Al3Co3GeAu (P63mc, hexagonal) was studied in ML-PBEsol, where its phonon-limited resistivity at 300 K equals 16.3 μΩ cm.
Within ML-PBEsol + SOC, Y4CoGa (C2/c, monoclinic) is found to have a phonon-limited resistivity at 300 K of 174 μΩ cm.
Co2NiSe3S (Cm, monoclinic) was studied in ML-r2SCAN, where its phonon-limited resistivity at 300 K equals 62 μΩ cm.
Within ML-PBEsol, MnFe2Al5 (P4/mmm, tetragonal) is found to have a phonon-limited resistivity at 300 K of 29.7 μΩ cm.
Within ML-PBEsol + SOC, Al2In2Ga16Au5 (C2, monoclinic) is found to have a phonon-limited resistivity at 300 K of 33.9 μΩ cm.
Within ML-r2SCAN, Hf4Si3AsS4 (Pmm2) is found to have a phonon-limited resistivity at 300 K of 19.2 μΩ cm.
Within ML-PBEsol, Mg2IrB6 (Pbam, orthorhombic) is found to have a phonon-limited resistivity at 300 K of 34.8 μΩ cm.
Ca4Hf9RhO6 (P-3m1, trigonal) was studied in ML-PBEsol, where its phonon-limited resistivity at 300 K equals 60 μΩ cm.